| compound | space group | theory | density [g cm⁻³] |
|---|---|---|---|
| Ba3YNi2AsO10 | Fm-3m | ML-r2SCAN+U | 6.51 |
| Ca2ZrCu9Sn8Ir | P4/mmm | ML-r2SCAN | 7.90 |
| Fe6In7GaO21 | No. 176 | ML-r2SCAN+U | 6.16 |
| Bi3InTe6 | No. 36 | ML-r2SCAN+rVV10 | 7.07 |
| FrMoCl6 | No. 15 | ML-r2SCAN+U+rVV10 | 3.82 |
| Ce3Mn4Ru8 | No. 81 | ML-r2SCAN | 9.7 |
| Y4Al8Zn15S33 | No. 115 | ML-r2SCANh | 3.47 |
| Hf4Ru7Sb6 | No. 229 | ML-r2SCAN | 11.7 |